{"compound": "orthorhombic SSe2Sn2", "space_group": "Cmc21, no. 36", "method": "ML-r²SCAN+rVV10", "first (lowest) plasmon energy [eV]": 16.0}
{"compound": "EuMgGe", "space_group": "Pnma", "method": "ML-DFT (r2SCAN)", "crystal binding energy relative to isolated atoms [eV per atom]": 3.22}
{"compound": "tetragonal Cd5Cu5Sn2Zn8", "space_group": "P4/mmm, no. 123", "method": "ML-DFT (r2SCAN)", "ρλ product along the least favorable axis [×10⁻¹⁶ Ω m²]": 13.9}
{"compound": "Ca3Nb18Cr2Pd9Ru2", "space_group": "P4/mmm", "method": "ML-DFT (r2SCAN)", "ħω_p (max) [eV]": 4.12}
{"compound": "hexagonal Al2CaZn3", "space_group": "P6/mmm, no. 191", "method": "ML-DFT (r2SCAN)", "DOS at the Fermi level [per eV per atom]": 0.292}
{"compound": "tetragonal Rh4Zn", "space_group": "I4/m, no. 87", "method": "ML-DFT (r2SCAN)", "interband ε2 at 1 eV": 92}
{"compound": "orthorhombic Mn3Sn2Tc3", "space_group": "Amm2, no. 38", "method": "ML-DFT (r2SCAN)", "opaque-surface solar absorptance α_sol [%]": 43.7}
{"compound": "orthorhombic BiCuY2", "space_group": "Amm2, no. 38", "method": "ML-DFT (r2SCAN)", "elastic constant C66 [GPa]": 56.3}